These calculated values have been blurred a little, so none is exact

silicon, C at a Si site paired with C on the Si site
functional: approximate HSE06
0/-1 level relative to the VBM: 0.34 eV

Cu2O (space group Pn-3m), single N atom replacing O immediately neighbouring N occupying one O site
functional: approximate HSE06
ε(-1/-2) above the valence band maximum: 1.18 eV

Hf0.5Zr0.5O2 in hafnia's polar orthorhombic form, with Hf and Zr in alternate (001) planes, C_O-V_O complex
functional: approximate HSE06
transition level above valence band (0/-2): 4.3 eV

alpha-Al2O3 (space group R-3c), complex of a carbon atom occupying an aluminum site and silicon substituting for aluminum
functional: approximate HSE06
remark: C_Al–Si_Al(-2) has rearranged away from the named sites; the host may rearrange around C_Al–Si_Al(-2)
(-1/-2) level measured from the valence band maximum: 5.88 eV

ZrSiO4 (space group I41/amd), complex of N in place of one O atom and substitutional Y on the Zr sublattice
functional: approximate HSE06
remark: the host may rearrange around N_O–Y_Zr(+1)
thermodynamic +1/0 level above the valence band: 1.57 eV

2H-WSe2 (space group P63/mmc), N_Se substitution
functional: approximate HSE06
0/-1 thermodynamic level (from VBM): 0.57 eV

monoclinic HfO2, Ba on the Hf sublattice and one Ba atom in place of a host Hf atom side by side
functional: approximate HSE06
remark: a lower state of Ba_Hf–Ba_Hf(+1) may be missing
energy of the +1/0 transition above the valence band top: 0.54 eV

monoclinic ZrO2, Sc on Zr's site next to a vacancy of O
functional: approximate HSE06
energy of the +1/0 transition above the valence band top: 3.71 eV

bixbyite In2O3, Mo_In substitutional defect adjacent to a single C atom replacing O
functional: approximate HSE06
remark: a level of C_O–Mo_In may be missing
transition level above valence band (+3/+1): 2.07 eV

zinc-blende CdTe, missing Cd atom beside a Cl_Te substitution
functional: approximate HSE06
E(+1/-1) − E_VBM: -0.01 eV

wurtzite AlN, O_N-Y_Al complex
functional: approximate HSE06
(+1/-1) level measured from the valence band maximum: 4.71 eV

SiGe, ordered as zinc blende (the real alloy is random), single Ge vacancy with the F interstitial as its nearest neighbour
functional: approximate HSE06
remark: v_Ge–F_i(+1) can rearrange into a lower defect; v_Ge–F_i can rearrange into a lower defect
transition level for +1/-1 relative to the VBM: 0.04 eV

h-BN (space group P63/mmc), vacant B site
functional: approximate HSE06
remark: v_B can rearrange into a lower defect
location of ε(-1/-2) above the valence band edge: 4.1 eV

anatase TiO2 (space group I41/amd), interstitial H atom paired with one Al atom in place of a host Ti atom at nearest-neighbour distance
functional: approximate HSE06
transition level above valence band (+1/0): 1.04 eV

4H-SiC (space group P63mc), Si monovacancy next to the B_Si substitutional defect
functional: approximate HSE06
remark: B_Si–v_Si(-4) may not be converged; B_Si–v_Si can rearrange into a lower defect
location of ε(-3/-4) above the valence band edge: 3.02 eV

α-GaN, Sc on the Ga sublattice with the Ga interstitial as its nearest neighbour
functional: approximate HSE06
remark: Sc_Ga–Ga_i(+3) has rearranged away from the named sites; Sc_Ga–Ga_i(+1) has rearranged away from the named sites
transition level above valence band (+3/+1): 2.61 eV